{"compound": "As3Pt2Zn", "space_group": "P21", "method": "ML-r²SCAN+rVV10", "estimated band gap [eV]": 0.0}
{"compound": "Cu3Mg2Y3", "space_group": "P63/mcm", "method": "ML-DFT (r2SCAN)", "plasma frequency [eV]": 2.9}
{"compound": "Al2Cr3V", "space_group": "P4mm", "method": "ML-DFT (r2SCAN)", "enthalpy of formation [eV per atom]": -0.1}
{"compound": "tetragonal barium titanate (110)/orthorhombic bismuth sulfide (100) heterostructure", "method": "ML-r²SCAN+rVV10 with HSE06 band edges", "VBM of BaTiO3 relative to Bi2S3 [eV]": -1.2}
{"compound": "Al0.125Ga0.875As/aluminum phosphide heterostructure, (001) orientation, at the in-plane lattice constant of Al0.75Ga0.25P", "method": "ML-HSE06 + spin-orbit coupling", "remark": "this method failed a lab check", "CBM of AlP relative to Al0.125Ga0.875As [eV]": -0.6}
{"compound": "V4As3/cadmium sulfide (0001)", "method": "ML-DFT (r2SCAN)", "interfacial energy σ [J/m2]": 0.6}
{"compound": "AlCu2(01-11) slab", "space_group": "P-3m1", "method": "ML-r²SCAN+rVV10", "workfunction [eV]": 4.8}
{"compound": "HfAs5", "space_group": "F-43m", "method": "ML-DFT (r2SCAN)", "remark": "without LO-TO splitting", "highest Γ-point phonon frequency [cm-1]": 254}